# Approximate values from a learned model for materials that may not exist (not first-principles results)

We ran ML-DFT (r2SCAN) on MgNiY [Pnma] and found that its bulk resistivity × electron mean free path is 16.4 ×10⁻¹⁶ Ω m².
When YCuPd [Cmcm] is calculated with ML-DFT (r2SCAN), the bulk resistivity × electron mean free path is 14.3 ×10⁻¹⁶ Ω m².
When Al4FeLa [Fm-3m] is calculated with ML-DFT (r2SCAN), the bulk resistivity × electron mean free path is 33.3 ×10⁻¹⁶ Ω m².
When AuLa8Ge2 [C2/m] is calculated with ML-DFT (r2SCAN), the bulk resistivity × electron mean free path is 31.9 ×10⁻¹⁶ Ω m².
We ran ML-DFT (r2SCAN) on RhLa2Ge2 [C2/m] and found that its bulk resistivity × electron mean free path is 29.3 ×10⁻¹⁶ Ω m².
We ran ML-DFT (r2SCAN) on Ba2ZnAg6 [P-3m1] and found that its bulk resistivity × electron mean free path is 20.2 ×10⁻¹⁶ Ω m².
When PdAg18GaCa4 [Fmm2] is calculated with ML-DFT (r2SCAN), the bulk resistivity × electron mean free path is 16.8 ×10⁻¹⁶ Ω m².
We ran ML-DFT (r2SCAN) on BaAg4Ga2 [P42/mnm] and found that its bulk resistivity × electron mean free path is 16.6 ×10⁻¹⁶ Ω m².